Estimated by a model fitted to DFT

Calculations on the nearest-neighbour pair of the Ta-on-Ga substitution and an extra F atom between lattice sites in wurtzite GaN with ML-HSE06 yield a binding energy of the 0 complex of 0.99 eV.